# Machine-learning estimates for known or invented materials

When LaOF(100) grown on BaAu2P4(011) is calculated with ML-r2SCAN+rVV10 with HSE06 band edges, the valence-band offset (LaOF minus BaAu2P4) is -2.80 eV. We ran ML-r2SCAN+rVV10 with HSE06 band edges on InP(110) grown on CaWO4(001) and found that its valence-band offset (InP minus CaWO4) is 3.34 eV. When MoO3(100) grown on Cu2ZnGeSe4(101) is calculated with ML-r2SCAN+rVV10 with HSE06 band edges, the valence-band offset (MoO3 minus Cu2ZnGeSe4) is -2.47 eV. When RuSb2(010) grown on Al4C3(0001) is calculated with ML-r2SCAN+rVV10 with HSE06 band edges, the valence-band offset (RuSb2 minus Al4C3) is 0.08 eV. We ran ML-r2SCAN+rVV10 with HSE06 band edges on TmOI(001) grown on ZnAl2Se4(001), coincidence cell 2 (remark: 4f levels left out) and found that its valence-band offset (TmOI minus ZnAl2Se4) is -0.91 eV. We ran ML-r2SCAN+rVV10 with HSE06 band edges on CaGe2O5(010) grown on GaAs(110) and found that its valence-band offset (CaGe2O5 minus GaAs) is -3.70 eV. We ran ML-r2SCAN+rVV10 with HSE06 band edges on CaSO4(010) grown on WSe2(0001) and found that its valence-band offset (CaSO4 minus WSe2) is -3.50 eV. When KHgF3(100) grown on ZnO(10-10), coincidence cell 2 is calculated with ML-r2SCAN+rVV10 with HSE06 band edges, the valence-band offset (KHgF3 minus ZnO) is -0.32 eV.